Estimates, from a fitted model

For each compound: ML-estimated bulk modulus K [GPa]; ML-estimated hardness [gigapascals]; ML-estimated volume per atom [Å³]
Pd1 Sc6 Te2 | 75 4.13 22
TiNbGeO | 176 6.9 13.6
NaFe1.06Sn0.94O4 | 131 6.1 11.9
Ho₀.₀₅Dy₀.₉₅ | 41.4 0.52 31
Ce1 Nb1 Sb3 | 83 3.56 25
Ba1 H4 O6 S1 | 33.7 1.13 11.4
Er2Hf2Te7 | 35.5 1.90 30
F5 Sb1 | 14.2 1.45 15.1
Cu3 Na1 O6 Rh2 (C2/m, monoclinic) | 131 6.7 11.1
Hf2 I2 O12 Sr3 | 86 5.3 15.0
Mg₀.₇₉Fe₀.₂₁C | 114 8.1 11.4
Ce₀.₁₉₂TeTm₀.₇₆₈ | 59 2.26 29
Ag₂Se₀.₉₄S₀.₀₆ | 63 0.353 20
Ba0.94Cd0.06Se | 41.2 1.53 35
MoNiC2 | 272 15.4 9.5
Zr₀.₉Hf₀.₁C₀.₈₇ | 215 23.3 13.6
P2 Sn1 (Pa3̄, cubic) | 60 4.84 20
Ce1 Ir4 Sb12 | 105 5.7 24
ordered Ga₀.₇₅Al₀.₂₅ | 62 2.75 18.6
Cr₂.₈₅Ga₀.₁₅Se₄ | 61 3.89 19.6
B1 Ca1 N8 Si4 Yb1 | 171 20.0 11.1
Ir0.9Ru0.1 | 338 2.48 14.1
Pb0.53Mn0.47Cl2 | 28.7 0.56 26
B1 Te1 | 37.9 2.72 21